# Output of a DFT surrogate for materials that may not exist (not first-principles results)

We ran ML-r²SCAN on Al3BC3 [P-3c1] and found that its Young's modulus is 184 GPa.
We ran ML-r2SCAN+U on Sr6SnScC6O18 [P-1, no. 2] and found that its Young's modulus is 80 GPa.